Estimates for ideal, clean interfaces

Q: What does ML-estimated r²SCAN+rVV10 give for MgCu2-type HfMo$_2$(110) covered by hexagonal NiSb(10$\bar{1}$0)?
A: The interface separation energy is 3.73 J m⁻².

Q: What does ML-estimated r²SCAN+rVV10 give for tetragonal CrO$_2$(110) covered by cubic TbHg(110)?
A: The interface separation energy is 3.59 J m⁻².

Task: estimate the ML-estimated r²SCAN+rVV10 result for Al(001)/TaN-terminated Ta$_2$N(11$\bar{2}$1) (remark: this method has passed no lab check, and failed one on pairs that react).
Answer: work of interfacial separation per unit area 3.08 J m⁻²

Q: What does ML-estimated r²SCAN+rVV10 give for Fm-3m NaBr(110) on I4/mmm Bi2O2Se(103)?
A: The interface separation energy is 0.39 J m⁻².